# Values estimated by a neural network for real and hypothetical materials (not simulated directly)

[ML-r2SCAN with HSE06 band edges] Ba3(TaO4)2 in R-3m, F on O's site, in the growth that favours it most (remark: further charges may be stable): E_form (E_F at midgap) = -0.01 eV
[ML-r2SCAN+rVV10] C6H4N10S2Zn in I-4: m_e* = 6.3 m_0